Estimated by a model fitted to DFT

Compound	Functional	Remark	Result
Ni(111) on TaN-terminated Ta₂N(−12−11) (ε-Fe2N type)	estimated r²SCAN+rVV10	this method has passed no lab check, and failed one on pairs that react	separation work 4.43 J/m^2
In(101) on Si3N4(0001) (β-silicon nitride structure)	estimated r²SCAN+rVV10	this method failed its lab check	separation work 0.93 J/m^2
tetragonal CoPt(100)/hexagonal NiSb(0001) junction	estimated r²SCAN+rVV10	-	ideal work of separation (W_sep) 3.75 J/m^2
B1 NaH(100)/cubic PbTe(100) junction	estimated r²SCAN+rVV10	-	ideal work of separation (W_sep) 0.36 J/m^2
cubic ZnGa₂O₄(110)/hexagonal SrP(10-10) junction	estimated r²SCAN+rVV10	-	ideal work of separation (W_sep) 1.79 J/m^2
β-Ta₂N(10-10)/orthorhombic AlGaN₂(100) [wurtzite (11-20)] junction	estimated r²SCAN+rVV10	this method failed a lab check: work of separation	ideal work of separation (W_sep) 3.74 J/m^2
cubic Mg₃P₂(110)/tetragonal Bi₂O₂Se(103) junction	estimated r²SCAN+rVV10	-	ideal work of separation (W_sep) 1.38 J/m^2
hexagonal Tm(10-10)/C49 ZrSi₂(021) junction	estimated r²SCAN+rVV10	-	ideal work of separation (W_sep) 3.29 J/m^2
cubic LuMg(110)/face-centered cubic Pt(111) junction	estimated r²SCAN+rVV10	-	ideal work of separation (W_sep) 4.97 J/m^2
body-centered cubic Mo(111)/trigonal CaCd₂P₂(10-11) junction	estimated r²SCAN+rVV10	this method failed a lab check: work of separation	ideal work of separation (W_sep) 2.64 J/m^2
trigonal TiSe₂(0001)/triclinic Te₃SeO₈(001) junction	estimated r²SCAN+rVV10	this method failed a lab check: work of separation	ideal work of separation (W_sep) 0.22 J/m^2
cubic PtAl(111)/hexagonal Re(0001) junction	estimated r²SCAN+rVV10	-	ideal work of separation (W_sep) 3.71 J/m^2
tetragonal Ba₄Sb₂O(001)/cubic BaF₂(111) junction	estimated r²SCAN+rVV10	-	ideal work of separation (W_sep) 0.33 J/m^2
tetragonal TiAl₃(101)/rhombohedral RbLuSe₂(0001) junction	estimated r²SCAN+rVV10	this method failed a lab check: work of separation	ideal work of separation (W_sep) 0.42 J/m^2
Fm-3m ScB12(110) on R-3 ZnPtF6(01-12)	estimated r²SCAN+rVV10	this method failed a lab check: work of separation	ideal work of separation (W_sep) 1.85 J/m^2
orthorhombic Ti₆Ge₅(110)/cubic YMg(111) junction	estimated r²SCAN+rVV10	-	ideal work of separation (W_sep) 3.08 J/m^2
tetragonal Bi₂O₂Te(101)/tetragonal LuPO₄(100) junction	estimated r²SCAN+rVV10	-	ideal work of separation (W_sep) 0.45 J/m^2
Fm-3m Ca(100) on Pm-3m ScPt3(100)	estimated r²SCAN+rVV10	-	ideal work of separation (W_sep) 3.42 J/m^2
cubic ScPt₃(100)/hexagonal Hf₅Al₃N(10-10) junction	estimated r²SCAN+rVV10	-	ideal work of separation (W_sep) 5.29 J/m^2
Fm-3m Au(110) on Fd-3m Bi2Ru2O7(100)	estimated r²SCAN+rVV10	-	ideal work of separation (W_sep) 1.32 J/m^2
FeB-type TiB(001)/cubic SnF₃(100) junction	estimated r²SCAN+rVV10	this method failed a lab check: work of separation	ideal work of separation (W_sep) 3.49 J/m^2
TiSi₂(010) (Fddd)/cubic Cs₂PbCl₆(111) junction	estimated r²SCAN+rVV10	this method failed a lab check: work of separation	ideal work of separation (W_sep) 1.42 J/m^2
Fm-3m NaCl(100) on I-42d CuPN2(101)	estimated r²SCAN+rVV10	-	ideal work of separation (W_sep) 0.67 J/m^2
monoclinic ZrSe₃(001)/orthorhombic perovskite YScO₃(100) junction	estimated r²SCAN+rVV10	-	ideal work of separation (W_sep) 0.48 J/m^2
orthorhombic Ir₂Si(010)/body-centered cubic K(100) junction	estimated r²SCAN+rVV10	-	ideal work of separation (W_sep) 1.52 J/m^2
hexagonal Hf(10-10)/rhombohedral RbErS₂(10-14) junction	estimated r²SCAN+rVV10	this method failed a lab check: work of separation	ideal work of separation (W_sep) 1.29 J/m^2
P4/mmm Sr2Nb5O9(001) on P63/mmc Ta2GaC(0001)	estimated r²SCAN+rVV10	-	ideal work of separation (W_sep) 2.07 J/m^2
cubic ZrMo₂(111)/L12 NbRh₃(100) junction	estimated r²SCAN+rVV10	-	ideal work of separation (W_sep) 5.35 J/m^2
P4/mmm SrNb4O6(001) on Pna21 BiInO3(110)	estimated r²SCAN+rVV10	this method failed a lab check: work of separation	ideal work of separation (W_sep) 1.15 J/m^2
B1 MgO(100)/cubic PbTe(110) junction	estimated r²SCAN+rVV10	-	ideal work of separation (W_sep) 0.39 J/m^2
Pnnm NiSb2(101) on F-43m NbRuSb(100)	estimated r²SCAN+rVV10	this method failed a lab check: work of separation	ideal work of separation (W_sep) 2.17 J/m^2
tetragonal Mn₂Au(103)/trigonal Mg₃Sb₂(10-11) junction	estimated r²SCAN+rVV10	this method failed a lab check: work of separation	ideal work of separation (W_sep) 1.37 J/m^2